Estimated by a model fitted to DFT

{"compound": "aluminum arsenide", "system": "substitutional tin on the aluminum site adjacent to an aluminum-site vacancy (Sn_{Al}–V_{Al})", "method": "surrogate HSE06", "remark": "shallow levels aren't counted", "ε(-2/-1) − Ev [eV]": 1.09}
{"compound": "bixbyite scandium oxide", "system": "interstitial nickel atom adjacent to a native scandium interstitial (Ni_{i}–Sc_{i})", "method": "ML-estimated HSE06", "remark": "shallow levels aren't counted", "ε(+4/+5) − Ev [eV]": 1.56}
{"compound": "alpha-quartz silica", "system": "interstitial fluorine atom adjacent to an interstitial potassium atom (F_{i}–K_{i})", "method": "ML-HSE06", "remark": "shallow levels aren't counted", "ε(0/+1) − Ev [eV]": 0.93}
{"compound": "wurtzite beryllium oxide", "system": "substitutional niobium on the beryllium site adjacent to substitutional silicon on the beryllium site (Nb_{Be}–Si_{Be})", "method": "ML-HSE06", "remark": "shallow levels aren't counted", "ε(+3/+4) − Ev [eV]": 2.47}
{"compound": "silicon", "system": "interstitial copper atom adjacent to an interstitial vanadium atom", "method": "ML-HSE06", "remark": "shallow levels aren't counted", "ε(0/+1) − Ev [eV]": 0.69}
{"compound": "4H-SiC", "space_group": "P63mc", "system": "Ga on C's site next to interstitial Ni", "method": "ML-HSE06", "remark": "shallow levels aren't counted", "ε(+1/+2) − Ev [eV]": 0.19}
{"compound": "m-hafnium oxide", "system": "interstitial fluorine atom adjacent to an interstitial nitrogen atom (F_{i}–N_{i})", "method": "ML-predicted HSE06", "remark": "shallow levels aren't counted", "ε(+2/+3) − Ev [eV]": 0.38}
{"compound": "2H-molybdenum disulfide", "system": "substitutional titanium on the molybdenum site adjacent to an interstitial nickel atom (Ti_{Mo}–Ni_{i})", "method": "ML-HSE06", "remark": "shallow levels aren't counted", "ε(-1/0) − Ev [eV]": 0.34}